# ML estimates for materials that may not exist (not first-principles results)

We ran ML-r²SCAN on a neutral O vacancy in BaSeReO6 in P1 (O-rich) and found that its defect formation energy is 2.35 eV.
When tetragonal Cu5Au4Ni in P4/mmm, #123 is calculated with ML-r²SCAN, the plasma frequency is 6.77 eV.
We ran ML-r²SCAN on the Gd3Si5/AlN (10-10) contact and found that its interface energy is 1.55 J/m².
We ran ML-r²SCAN on the AgCo–a-Al2O3 interface, with 4.5 interfacial O atoms per nm² (remark: a learned potential made the glass; this method failed a lab check) and found that its effective work function is 5.32 eV.
We ran ML-r²SCAN+rVV10 with HSE06 band edges on the Ca2GeO4 (100)/BaSnO3 (100) interface, coincidence cell 2 and found that its valence offset (film less substrate) is -0.53 eV.
When a selenium-on-zinc antisite defect in tetragonal ZnMgSe2 in P-4m2, #115 is calculated with ML-r²SCAN+rVV10 with HSE06 band edges (remark: further charges may be stable), the transition level above valence band (+1/0) is 0.72 eV.
We ran ML-r²SCAN on tetragonal Sb2Fe in I4/mmm, #139 and found that its plasma frequency is 4.34 eV.
We ran ML-r²SCAN on a solid solution of sodium in silver at a temperature of 850 K and found that its free energy of segregation to grain boundaries is -0.23 eV.
We ran ML-r²SCANh on orthorhombic Ti2CaO5 in Amm2, #38 and found that its electronic permittivity is 4.41.
When a (102)-oriented surface of tetragonal TmZn2NaTe4 in I-42m, #121 is calculated with ML-r²SCAN, the surface energy is 0.28 J/m2.
When tetragonal Ba8Ge2P2Pt3 in P4/mbm, #127 is calculated with ML-r²SCAN, the phonon-limited resistivity at 300 K is 165 μΩ cm.
We ran ML-r²SCAN on orthorhombic K3ZnNO3Cl4 in Pnma, #62 and found that its static permittivity is 5.64.
When amorphous B–H (88 at.% B and 12 at.% H, mass density 2.310 g cm⁻³) is calculated with ML-r²SCAN+rVV10 (remark: a learned potential made the glass), the Young's modulus is 337 GPa.
We ran ML-r²SCAN on the zinc–copper anti-site defect pair in stannite CZTS (charge: 0) and found that its energy to exchange two nearby atoms is 0.26 eV.
When the Eu/c-BN (001) contact is calculated with ML-r²SCAN, the interface energy is 2.28 J/m².
When orthorhombic CoLa3Te6 in Cmc21, #36 is calculated with ML-r²SCAN, the mean lattice thermal conductivity with one isotope of each element at 300 K by the Boltzmann equation in r2SCAN is 1.14 W/(m K).